Estimated by a model fitted to DFT

formula & symmetry & case & method & remark & result \\
\hline
polar orthorhombic HfO$_{2}$ & Pca2$_{1}$ & W substituting for Hf neighboring S substituting for O & ML-estimated HSE06 hybrid DFT & shallow levels aren't counted & (+2/+1) charge transition level above the VBM 3.12 eV \\
monoclinic ZrO$_{2}$ & - & Y substituting for Zr neighboring P substituting for O & ML-estimated HSE06 hybrid DFT & shallow levels aren't counted & (+4/+2) charge transition level above the VBM 2.4 eV \\
diamond cubic Si & - & vanadium interstitial neighboring As at a substitutional site & estimated HSE06 hybrid DFT & shallow levels aren't counted & (+2/+1) charge transition level above the VBM 0.54 eV \\
LaAlO3 & R-3c & Zr migration by the interstitial mechanism, rhombohedral, charge +4 & ML-r2SCAN meta-GGA & - & migration barrier 2.82 eV \\
zincblende ZnSe & F-43m & H interstitial neighboring a F interstitial & ML-predicted HSE06 hybrid DFT & - & E$_{b}$ (positive means attraction) for $\mathrm{F_{i}}^{-1}$ + $\mathrm{H_{i}}^{+1}$ ⇌ ($\mathrm{F_{i}}$–$\mathrm{H_{i}}$)$^{0}$ 0.96 eV \\
diamond-cubic Ge & - & vanadium interstitial neighboring a H interstitial & ML-predicted HSE06 hybrid DFT & shallow levels aren't counted & (+1/0) charge transition level above the VBM 0.43 eV \\
bixbyite Y$_{2}$O$_{3}$ & - & N hopping between interstitial positions, singly negative & ML-predicted r2SCAN meta-GGA & - & migration barrier 1.55 eV \\
zincblende SiGe & - & Ni interstitial neighboring a Cu interstitial, long-range-ordered alloy & estimated HSE06 hybrid DFT & - & E$_{b}$ (positive means attraction) for Fermi energy at mid-gap 0.24 eV \\
anatase TiO2 & I41/amd & Na on Ti's site next to P on Ti's site & ML-HSE06 hybrid DFT & - & E$_{b}$ (positive means attraction) for Fermi energy at the conduction band edge 0.7 eV \\
zinc-blende GaP & F-43m & Te on P's site next to interstitial Ni & estimated HSE06 hybrid DFT & - & E$_{b}$ (positive means attraction) for $\mathrm{Te_{P}}^{+1}$ + $\mathrm{Ni_{i}}^{+1}$ ⇌ ($\mathrm{Te_{P}}$–$\mathrm{Ni_{i}}$)$^{+2}$ -0.4 eV \\
2H-MoS$_{2}$ & P6$_{3}$/mmc & Zr substituting for Mo neighboring C substituting for S & ML-HSE06 hybrid DFT & - & E$_{b}$ (positive means attraction) for $\mathrm{C_{S}}^{0}$ + $\mathrm{Zr_{Mo}}^{-2}$ + h⁺ ⇌ ($\mathrm{C_{S}}$–$\mathrm{Zr_{Mo}}$)$^{-1}$ 0.6 eV \\
diamond-cubic C & - & C-vacancy-assisted migration of C-site Te, singly negative & ML-predicted r2SCAN meta-GGA & - & migration barrier 10.12 eV \\
hexagonal BN & - & H interstitial neighboring F substituting for N & ML-estimated HSE06 hybrid DFT & - & E$_{b}$ (positive means attraction) for $\mathrm{F_{N}}^{0}$ + $\mathrm{H_{i}}^{-1}$ ⇌ ($\mathrm{F_{N}}$–$\mathrm{H_{i}}$)$^{-1}$ 1.22 eV \\
HfZrO$_{4}$ & Pc & Cr interstitial neighboring Al substituting for Zr, long-range-ordered alloy & ML-HSE06 hybrid DFT & shallow levels aren't counted & (+3/+2) charge transition level above the VBM 1.62 eV \\
β-Ga$_{2}$O$_{3}$ & C2/m & Co interstitial neighboring Cd substituting for Ga & surrogate HSE06 hybrid DFT & - & E$_{b}$ (positive means attraction) for neutral defects 3.88 eV \\
ZrSiO4 & I41/amd & N on O's site next to Sb on Si's site & surrogate HSE06 hybrid DFT & shallow levels aren't counted & (+5/+2) charge transition level below the CBM 5.69 eV \\
Si$_{2}$N$_{2}$O & Cmc2$_{1}$ & O self-interstitial neighboring an O-on-N antisite & ML-predicted HSE06 hybrid DFT & - & E$_{b}$ (positive means attraction) for neutral defects 4.18 eV \\
3C-SiC & F-43m & Ag on C's site next to C on Si's site & estimated HSE06 hybrid DFT & - & E$_{b}$ (positive means attraction) for $\mathrm{Ag_{C}}^{-2}$ + $\mathrm{C_{Si}}^{0}$ ⇌ ($\mathrm{Ag_{C}}$–$\mathrm{C_{Si}}$)$^{-2}$ 2.18 eV \\
cubic Sc$_{2}$O$_{3}$ & - & Sn substituting for Sc neighboring Si substituting for O & ML-estimated HSE06 hybrid DFT & - & E$_{b}$ (positive means attraction) for $\mathrm{Si_{O}}^{+4}$ + $\mathrm{Sn_{Sc}}^{+1}$ ⇌ ($\mathrm{Si_{O}}$–$\mathrm{Sn_{Sc}}$)$^{+5}$ -0.4 eV \\
alpha-Al$_{2}$O$_{3}$ & - & Fe substituting for Al neighboring F substituting for O & ML-HSE06 hybrid DFT & shallow levels aren't counted & (+3/+2) charge transition level above the VBM 0.03 eV \\
rhombohedral LiTaO$_{3}$ & - & Mn hopping between interstitial positions, triply positive & ML-estimated r2SCAN meta-GGA & - & migration barrier 1.82 eV \\
cubic BAs & F-43m & F on As's site next to interstitial H & estimated HSE06 hybrid DFT & shallow levels aren't counted & (+1/0) charge transition level above the VBM 1.04 eV \\
zincite (ZnO) & - & vacant Zn site neighboring P substituting for Zn & estimated HSE06 hybrid DFT & - & E$_{b}$ (positive means attraction) for neutral defects 4.86 eV \\
CuAu-I ordered InGaAs$_{2}$ & - & Sn substituting for Ga neighboring N substituting for As, long-range-ordered alloy & ML-HSE06 hybrid DFT & - & E$_{b}$ (positive means attraction) for $\mathrm{N_{As}}^{0}$ + $\mathrm{Sn_{Ga}}^{+1}$ ⇌ ($\mathrm{N_{As}}$–$\mathrm{Sn_{Ga}}$)$^{+1}$ 0.06 eV \\